Calculated results with some random noise added

## zinc-blende GaAs in F-43m, Cu at a site normally held by Ga as a nearest neighbour of S at a site normally held by As
approximate HSE06 results
binding energy for E_F pinned at the conduction band's bottom: 1.01 eV

## wurtzite AlN, Mg_Al-Zr_Al complex
approximate HSE06 results
binding energy (positive if they attract) (Fermi level at mid-gap): 0.44 eV

## wurtzite GaN in P63mc, single N vacancy with Sc substituting for Ga as its nearest neighbour
approximate HSE06 results
energy lowering upon pairing, Sc_Ga(0) + v_N(+1) → Sc_Ga–v_N(+1): 0.3 eV

## m-HfO2, S on O's site next to Ta on Hf's site
approximate HSE06 results
remark: the host may rearrange around S_O–Ta_Hf(+7); S_O–Ta_Hf(+7) may not be converged; the host may rearrange around S_O(+6); S_O(+6) may not be converged; a level of S_O–Ta_Hf may be missing
binding energy (attraction positive) for S_O(+6) + Ta_Hf(+1) → S_O–Ta_Hf(+7): -1.08 eV

## InGaZnO4 in P2/m, N_O-V_Ga pair, an ordered alloy
approximate HSE06 results
remark: the host may rearrange around N_O–v_Ga(0); the host may rearrange around v_Ga(0); v_Ga can rearrange into a lower defect
pair binding energy (N_O(0) + v_Ga(0) → N_O–v_Ga(0)): 3.44 eV

## monoclinic ZrO2 in P21/c, nearest-neighbor pair of a H_i interstitial and calcium at a zirconium site
approximate HSE06 results
energy released by the reaction Ca_Zr(-2) + H_i(-1) → Ca_Zr–H_i(-3): 0.28 eV

## rutile SnO2 in P42/mnm, substitutional nitrogen on the oxygen sublattice next to a vacancy on the oxygen site
approximate HSE06 results
remark: N_O–v_O(+6) may not be converged; the host may rearrange around N_O–v_O(+6); N_O(+4) may not be converged; the host may rearrange around N_O(+4)
stabilization energy of the pair in N_O(+4) + v_O(+2) → N_O–v_O(+6): -2.24 eV

## bixbyite In2O3, H_i interstitial beside the O vacancy
approximate HSE06 results
binding energy (positive if they attract) (v_O(+2) + H_i(+1) → v_O–H_i(+3)): -0.27 eV